Estimates from a network trained on simulations for real and hypothetical materials (not simulated directly).

Q: What does ML-r2SCAN with HSE06 band edges give for interstitial H in Li4GeO4 [Cmcm] (in the growth that favours it most) (remark: further charges may be stable)?
A: The formation energy (E_F = E_g/2) is 1.22 eV.

Q: What does an ML model of the study of a defect (r2SCAN+rVV10, against HSE06's band edges) give for P on Si's site in MgSiSb2 [I-42d] (remark: further charges may be stable)?
A: The defect formation energy E_f (E_F at midgap, most favorable chemical potentials) is 1.44 eV.

Task: estimate the ML-r2SCAN with HSE06 band edges result for a carbon substitutional on oxygen (C(O)) in triclinic SrSiO3 [P-1] (in the growth that favours it most) (remark: further charges may be stable).
Answer: formation energy (E_F = E_g/2) 3.77 eV

Task: estimate the ML-r2SCAN+rVV10 with HSE06 band edges result for a zinc-on-oxygen antisite (Zn(O)) in monoclinic MgZn2O3 [Cc] (in the growth that favours it most) (remark: further charges may be stable).
Answer: formation energy (E_F = E_g/2) 2.16 eV

Q: What does ML-r2SCAN+rVV10 with HSE06 band edges give for a carbon substitutional on sulfur (C(S)) in orthorhombic RaPtS2 [Cmcm] (in the growth that favours it most) (remark: further charges may be stable)?
A: The formation energy (E_F = E_g/2) is 4.10 eV.

Task: estimate the ML-r2SCAN+rVV10 with HSE06 band edges result for a native nitrogen interstitial (N(i)) in orthorhombic CON2S2 [P2_12_12_1] (in the growth that favours it most) (remark: further charges may be stable).
Answer: formation energy (E_F = E_g/2) 2.59 eV

Q: What does an ML model of the study of a defect (r2SCAN+rVV10, against HSE06's band edges) give for a calcium interstitial (Ca(i)) in hexagonal CdTe [P6_422] (remark: further charges may be stable)?
A: The defect formation energy E_f (E_F at midgap, most favorable chemical potentials) is 0.69 eV.

Task: estimate the ML model of the study of a defect (r2SCAN, against HSE06's band edges) result for an antimony substitutional on germanium (Sb(Ge)) in monoclinic Be2InGe2N5 [P2_1] (remark: further charges may be stable).
Answer: defect formation energy E_f (E_F at midgap, most favorable chemical potentials) 2.10 eV

Q: What does ML-r2SCAN with HSE06 band edges give for a lanthanum substitutional on barium (La(Ba)) in tetragonal Ba4Sn3O10 [I4/mmm] (in the growth that favours it most) (remark: further charges may be stable)?
A: The formation energy (E_F = E_g/2) is -1.28 eV.

Task: estimate the ML-r2SCAN with HSE06 band edges result for an indium substitutional on tin (In(Sn)) in tetragonal TiSnO4 [I4_1md] (in the growth that favours it most) (remark: further charges may be stable).
Answer: formation energy (E_F = E_g/2) 0.64 eV

Q: What does an ML model of the study of a defect (r2SCAN, against HSE06's band edges) give for a carbon interstitial (C(i)) in monoclinic In4SnO8 [C2/m] (remark: further charges may be stable)?
A: The defect formation energy E_f (E_F at midgap, most favorable chemical potentials) is 0.14 eV.

Q: What does ML-r2SCAN+rVV10 with HSE06 band edges give for a vacancy on the magnesium sublattice (V(Mg)) in tetragonal MgAl2SiSb4 [I-4] (in the growth that favours it most) (remark: further charges may be stable)?
A: The formation energy (E_F = E_g/2) is 1.38 eV.

Q: What does ML-r2SCAN with HSE06 band edges give for interstitial Y in Y6WO12 [Cmc21] (in the growth that favours it most) (remark: further charges may be stable)?
A: The formation energy (E_F = E_g/2) is 1.19 eV.

Q: What does ML-r2SCAN with HSE06 band edges give for a potassium interstitial (K(i)) in orthorhombic BaNb2O6 [Pbam] (in the growth that favours it most) (remark: further charges may be stable)?
A: The formation energy (E_F = E_g/2) is 1.53 eV.

Q: What does ML-r2SCAN+rVV10 with HSE06 band edges give for a magnesium-on-zinc antisite (Mg(Zn)) in triclinic Li6Mg4ZnTe2Se6 [P-1] (in the growth that favours it most) (remark: further charges may be stable)?
A: The formation energy (E_F = E_g/2) is 0.05 eV.

Task: estimate the ML model of the study of a defect (r2SCAN, against HSE06's band edges) result for a phosphorus substitutional on selenium (P(Se)) in tetragonal CuBSe2 [I-42d] (remark: further charges may be stable).
Answer: defect formation energy E_f (E_F at midgap, most favorable chemical potentials) 0.29 eV